- β-Al1.25Ga0.75O3/β-Al1.25In0.25Ga0.5O3 on β-Al0.25Ga1.75O3(010): an ML model of a dielectric-dependent hybrid with spin–orbit coupling (remark: this method failed a lab check) Ev(β-Al1.25Ga0.75O3) - Ev(β-Al1.25In0.25Ga0.5O3) 0.08 eV
- La0.5Bi0.5Al0.75Sc0.25O3/NaSbO3 interface, (001) orientation, at the in-plane lattice constant of KTa0.5Nb0.5O3: an ML model of a dielectric-dependent hybrid with spin–orbit coupling (remark: this method failed a lab check) Ev(La0.5Bi0.5Al0.75Sc0.25O3) - Ev(NaSbO3) 0.86 eV
- Sr0.5Pb0.5Hf0.25Sn0.75O3/LaAlO3 interface, (001) orientation, at the in-plane lattice constant of GdScO3: an ML model of a dielectric-dependent hybrid with spin–orbit coupling (remark: this method failed a lab check) Ev(Sr0.5Pb0.5Hf0.25Sn0.75O3) - Ev(LaAlO3) 0.52 eV
- β-(In0.125Ga0.875)2O3/β-Al1.25In0.5Ga0.25O3 interface, (−201) orientation, at the in-plane lattice constant of β-Ga2O3: an ML model of a dielectric-dependent hybrid with spin–orbit coupling (remark: this method failed a lab check) Ev(β-In0.25Ga1.75O3) - Ev(β-Al1.25In0.5Ga0.25O3) 0.05 eV
- La0.5Bi0.5Al0.75Sc0.25O3/LaAl0.75Sc0.25O3 interface, (001) orientation, at the in-plane lattice constant of LaAlO3: an ML model of a dielectric-dependent hybrid with spin–orbit coupling (remark: this method failed a lab check) Ev(La0.5Bi0.5Al0.75Sc0.25O3) - Ev(LaAl0.75Sc0.25O3) 0.44 eV
- KTa0.5Sb0.5O3/BiScO3 on SrTiO3(001): an ML model of a dielectric-dependent hybrid with spin–orbit coupling (remark: this method failed a lab check) Ev(KTa0.5Sb0.5O3) - Ev(BiScO3) -1.52 eV
- β-(Al0.125Ga0.875)2O3/β-Al0.5In0.5GaO3 interface, (−201) orientation, at the in-plane lattice constant of β-Ga2O3: an ML model of a dielectric-dependent hybrid with spin–orbit coupling (remark: this method failed a lab check) Ev(β-Al0.25Ga1.75O3) - Ev(β-Al0.5In0.5GaO3) -0.42 eV
- LaAl0.5Sc0.5O3/BaSn0.25Ti0.75O3 interface, (001) orientation, at the in-plane lattice constant of PrScO3: an ML model of a dielectric-dependent hybrid with spin–orbit coupling (remark: this method failed a lab check) Ev(LaAl0.5Sc0.5O3) - Ev(BaSn0.25Ti0.75O3) -0.03 eV
- β-(In0.125Ga0.875)2O3/β-(Al0.625Ga0.375)2O3 interface, (001) orientation, at the in-plane lattice constant of β-Ga2O3: an ML model of a dielectric-dependent hybrid with spin–orbit coupling (remark: this method failed a lab check) Ev(β-In0.25Ga1.75O3) - Ev(β-Al1.25Ga0.75O3) 0.19 eV
- Ba0.5Pb0.5HfO3/BaZrO3 interface, (001) orientation, at the in-plane lattice constant of LaScO3: an ML model of a dielectric-dependent hybrid with spin–orbit coupling (remark: this method failed a lab check) Ev(Ba0.5Pb0.5HfO3) - Ev(BaZrO3) 0.86 eV
- K0.5Ag0.5Nb0.75Sb0.25O3/K0.5Na0.5TaO3 interface, (001) orientation, at the in-plane lattice constant of K0.5Ag0.5TaO3: an ML model of a dielectric-dependent hybrid with spin–orbit coupling (remark: this method failed a lab check) Ev(K0.5Ag0.5Nb0.75Sb0.25O3) - Ev(K0.5Na0.5TaO3) 0.25 eV
- β-Al0.5In0.5GaO3/β-(Al0.75Ga0.25)2O3 interface, (010) orientation, at the in-plane lattice constant of β-Ga2O3: an ML model of a dielectric-dependent hybrid with spin–orbit coupling (remark: this method failed a lab check) Ev(β-Al0.5In0.5GaO3) - Ev(β-Al1.5Ga0.5O3) 0.35 eV
- SrSn0.25Ti0.75O3/NaSbO3 interface, (001) orientation, at the in-plane lattice constant of BaSn0.5Ge0.5O3: an ML model of a dielectric-dependent hybrid with spin–orbit coupling (remark: this method failed a lab check) Ev(SrSn0.25Ti0.75O3) - Ev(NaSbO3) 0.60 eV
- β-In0.25Ga1.75O3/β-Al0.25In0.25Ga1.5O3 on β-Al1.5Ga0.5O3(−201): an ML model of a dielectric-dependent hybrid with spin–orbit coupling (remark: this method failed a lab check) Ev(β-In0.25Ga1.75O3) - Ev(β-Al0.25In0.25Ga1.5O3) 0.02 eV
- PbHfO3/Ba0.5Sr0.5ZrO3 interface, (001) orientation, at the in-plane lattice constant of PbHfO3: an ML model of a dielectric-dependent hybrid with spin–orbit coupling (remark: this method failed a lab check) Ev(PbHfO3) - Ev(Ba0.5Sr0.5ZrO3) 1.19 eV
- BaSn0.25Ti0.75O3/Sr0.5Pb0.5SnO3 on PrScO3(001): an ML model of a dielectric-dependent hybrid with spin–orbit coupling (remark: this method failed a lab check) Ev(BaSn0.25Ti0.75O3) - Ev(Sr0.5Pb0.5SnO3) -0.49 eV